Machine-learning estimates, not calculations

Ta(110)/Mo2B(101) stack by surrogate r2SCAN+rVV10 (remark: this method has passed no lab check, and failed one on pairs that react) -> work of separation 5.33 J/m²
orthorhombic Ta5B6(010) on a cubic RhSi(110) substrate by surrogate r2SCAN+rVV10 -> work of separation 3.97 J/m²